Formula, Functional, Remark, Result
GaN/a-Ho0.7Dy0.3O1.5 interface, ML-r2SCAN with hybrid band edges, a learned potential made the glass; this method failed a lab check; 4f levels left out, CBO (Ho0.7Dy0.3O1.5 − GaN) 1.26 eV
Ga2AsSb/a-Hf0.9Ba0.1O1.9 interface, ML-r2SCAN with hybrid band edges, a learned potential made the glass; this method failed a lab check, CBO (Hf0.9Ba0.1O1.9 − Ga2AsSb) 2.57 eV
amorphous La0.6Hf0.4O1.7 on 4H-SiC, ML-r2SCAN with hybrid band edges, a learned potential made the glass; this method failed a lab check, CBO (La0.6Hf0.4O1.7 − 4H-SiC) 0.45 eV
single-layer WS2/a-LaGaO3 interface, ML-r2SCAN with hybrid band edges, a learned potential made the glass; this method failed a lab check, CBO (LaGaO3 − WS2) 2.31 eV
InGaAs2/a-Sc0.8Ta0.2O1.7 interface, ML-r2SCAN with hybrid band edges, a learned potential made the glass; this method failed a lab check, CBO (Sc0.8Ta0.2O1.7 − InGaAs2) 2.68 eV
amorphous Al0.7Sn0.3O1.2N0.3 on Ga2AsSb, ML-r2SCAN with hybrid band edges, a learned potential made the glass; this method failed a lab check, CBO (Al0.7Sn0.3O1.2N0.3 − Ga2AsSb) 0.75 eV
single-layer MoS2/a-Dy0.9Ta0.1O0.97N0.42 interface, ML-r2SCAN with hybrid band edges, a learned potential made the glass; this method failed a lab check; 4f levels left out, CBO (Dy0.9Ta0.1O0.97N0.42 − MoS2) 2.64 eV
InGaAs2/a-Si0.6Al0.4O1.8 interface, ML-r2SCAN with hybrid band edges, a learned potential made the glass; this method failed a lab check, CBO (Si0.6Al0.4O1.8 − InGaAs2) 4.37 eV
GaN/a-Tm2Zr2O7 interface, ML-r2SCAN with hybrid band edges, a learned potential made the glass; this method failed a lab check; 4f levels left out, CBO (Tm2Zr2O7 − GaN) 1.50 eV
4H-SiC/a-Nd0.7Zr0.3O1.65 interface, ML-r2SCAN with hybrid band edges, a learned potential made the glass; this method failed a lab check; 4f levels left out, CBO (Nd0.7Zr0.3O1.65 − 4H-SiC) 0.09 eV
single-layer WS2/a-N0.6Pr0.4O1.5 interface, ML-r2SCAN with hybrid band edges, a learned potential made the glass; this method failed a lab check; 4f levels left out, CBO (N0.6Pr0.4O1.5 − WS2) 1.83 eV
GaN/a-Tl0.7In0.3O1.5 interface, ML-r2SCAN with hybrid band edges, a learned potential made the glass; this method failed a lab check, CBO (Tl0.7In0.3O1.5 − GaN) -0.62 eV